Machine-learning estimates, not calculations

When the first-neighbour pair formed by I occupying one O site and one C atom in an interstitial position in rutile TiO2 is calculated with surrogate HSE06, the binding energy of the pair in charge state 0 is 0.08 eV. When molybdenum replacing an aluminum atom paired with niobium in place of one aluminum atom in wurtzite AlN (P63mc) is calculated with ML-HSE06, the binding energy (positive if they attract) (Mo_Al(0) + Nb_Al(0) → Mo_Al–Nb_Al(0)) is 0.94 eV. When a nearest-neighbor pair of interstitial Li and F replacing an As atom in zinc-blende GaAs is calculated with ML-HSE06, the binding energy in the neutral charge state is 0.67 eV. We ran estimated HSE06 on the nearest-neighbour pair of Cr at an interstitial site and F on the C sublattice in diamond and found that its energy lowering upon pairing, F_C(+1) + Cr_i(+1) → F_C–Cr_i(+2) is 2.69 eV.